BaMn(SiO3)F2 (Pbcm) was studied in ML-r2SCAN, where its bulk modulus equals 83 GPa.
Within ML-r²SCAN with HSE06 band edges, interstitial tantalum in Gd4Ta2O11 (P-1) (at the defect's most favorable μ limit) (remark: further charges may be stable) is found to have a defect formation enthalpy with the Fermi energy at midgap of -0.3 eV.
Within ML-PBEsol + spin-orbit coupling, La5Zn2Ag6Au (Fmm2) is found to have an electrical resistivity at 300 K of 90 μΩ·cm.
Within ML-r2SCAN, the alumina–largely disordered IrHf interface (remark: a learned potential made the glass; this method failed a lab check) is found to have an effective work function of 3.8 eV.
Within ML-r2SCAN, SrCaInGa (F-43m) is found to have an intraband plasma frequency of 5.4 eV.
Within ML-r²SCAN+U, TaVO4 (C2/m) is found to have a mh of 12 m0.
Ba4Sn3MoO12 (I4/mmm) was studied in ML-r²SCAN+U and HSE06, where its static dielectric constant equals 20.
Within ML-r2SCAN, the Cu3Ga(1 3 0) surface (Cmcm) is found to have a workfunction of 4.7 eV.